Estimated by a model fitted to DFT

We ran ML-estimated r2SCAN+rVV10 on cubic Cu3TaSe4(110) deposited on monoclinic BiO2(100) and found that its work of interfacial separation is 0.82 J m-2.

We ran ML-estimated r2SCAN+rVV10 on 3C-Ag(111) deposited on cubic GaAs(111)A (remark: this method failed a lab check: work of separation) and found that its work of interfacial separation is 1.24 J m-2.

We ran ML-estimated r2SCAN+rVV10 on FeB-type TiB(101) deposited on tetragonal Hf5Te4(110) and found that its work of interfacial separation is 2.11 J m-2.

We ran ML-estimated r2SCAN+rVV10 on cubic AlP(100) deposited on cubic Cu3TaSe4(100) and found that its work of interfacial separation is 0.96 J m-2.

When R-3m Pt3Te4(0001) on I-42d AgAlSe2(101) is calculated with ML-estimated r2SCAN+rVV10 (remark: this method failed a lab check: work of separation), the work of interfacial separation is 0.37 J m-2.

When P42/mnm TiO2(100) on I4/mmm Ba2PbO4(110) is calculated with ML-estimated r2SCAN+rVV10, the work of interfacial separation is 1.16 J m-2.

We ran ML-estimated r2SCAN+rVV10 on CuAu-type NbIr(101) deposited on tetragonal Hf3Si2(100) and found that its work of interfacial separation is 4.51 J m-2.

When cubic LaPt2(111) deposited on hexagonal Hf3Al3C5(0001) is calculated with ML-estimated r2SCAN+rVV10, the work of interfacial separation is 3.28 J m-2.